Approximate values from a learned model for real and hypothetical materials (not first-principles results):

## PdAs2(100) contact on InPS4(100)
ML-r2SCAN+rVV10 with HSE06 band edges results
remark: this method failed a lab check
φBn: 1.81 eV

## Au(111) contact on Y2Si2O7(010)
ML-r2SCAN+rVV10 with HSE06 band edges results
remark: this method failed a lab check
φBn: 4.21 eV

## Cu(110) contact on La2GeI2(0001)
ML-r2SCAN+rVV10 with HSE06 band edges results
remark: this method failed a lab check
φBn: -0.09 eV

## Co2MnGe(110) contact on rhombohedral Al2O3(01-12), coincidence cell 2
ML-r2SCAN+rVV10 with HSE06 band edges results
remark: this method failed a lab check
φBn: 3.95 eV

## TiW(110) [bcc (110)] contact on Si2N2O(110)
ML-r2SCAN+rVV10 with HSE06 band edges results
remark: this method failed a lab check
φBn: 3.31 eV

## Pd(110) contact on CdCN2(01-12)
ML-r2SCAN+rVV10 with HSE06 band edges results
remark: this method failed a lab check
φBn: 2.25 eV

## YNi2(110) contact on BaCu2O2(112)
ML-r2SCAN+rVV10 with HSE06 band edges results
remark: this method failed a lab check
φBn: 0.44 eV

## Cmcm CrB(010) on Fd-3m Ca2Ta2O7(100), fit 2
ML-r2SCAN+rVV10 with HSE06 band edges results
remark: this method failed a lab check
φBn: 1.60 eV

## Pm-3m Ni3Ge(111) on I-42m Cu2ZnSiTe4(103)
ML-r2SCAN+rVV10 with HSE06 band edges results
remark: this method failed a lab check
φBn: 0.54 eV

## AuSn4(001) contact on SrMg2Bi2(0001)
ML-r2SCAN+rVV10 with HSE06 band edges results
remark: this method failed a lab check
φBn: 0.82 eV

## Ni3Sn4(001) contact on InGa3N4(010) [wurtzite (11-20)]
ML-r2SCAN+rVV10 with HSE06 band edges results
remark: this method failed a lab check
φBn: 0.44 eV

## Ru(10-10) contact on BaMg2P2(10-11)
ML-r2SCAN+rVV10 with HSE06 band edges results
remark: this method failed a lab check
φBn: 0.13 eV